Estimated by a model fitted to DFT

Q: What does ML-estimated DFT-HSE06 give for the lithium–lutetium complex (Li_i–Lu_Hf) in hafnium zirconate [Pc, #7] (ordered alloy) (remark: shallow levels aren't counted)?
A: The transition level above valence band (+1/0) is 0.46 eV.

Task: estimate the estimated DFT-HSE06 result for the tellurium–iodine complex (TeN–IN) in wurtzite gallium mononitride [P6_3mc, #186] (remark: shallow levels aren't counted).
Answer: transition level above valence band (+3/+1) 2.55 eV

Q: What does estimated DFT-HSE06 give for the antimony–sodium complex (SbMg–NaMg) in magnesium monoxide [Fm-3m, #225] (remark: shallow levels aren't counted)?
A: The transition level above valence band (+1/0) is 3.34 eV.

Task: estimate the surrogate DFT-HSE06 result for interstitial N next to interstitial vanadium (V, which isn't a vacancy) in monoclinic HfO2 [P21/c] (remark: shallow levels aren't counted).
Answer: transition level above valence band (+6/+5) 0.49 eV

Q: What does ML-estimated DFT-HSE06 give for the tin–copper complex (SnW–CuW) in 2H-tungsten(IV) selenide (remark: shallow levels aren't counted)?
A: The transition level above valence band (-1/-2) is 0.82 eV.

Q: What does estimated DFT-HSE06 give for the oxygen–hafnium complex (OF–HfCa) in fluorite calcium difluoride (remark: shallow levels aren't counted)?
A: The transition level above valence band (+2/+1) is 2.53 eV.

Task: estimate the surrogate DFT-HSE06 result for Ag on Si's site next to Pd on Si's site in diamond cubic Si [Fd-3m] (remark: shallow levels aren't counted).
Answer: transition level above valence band (+1/0) 0.32 eV

Q: What does ML-estimated DFT-HSE06 give for the sodium–cadmium complex (Na_i–Cd_Ga) in β-gallium sesquioxide (remark: shallow levels aren't counted)?
A: The transition level above valence band (+2/+1) is 0.28 eV.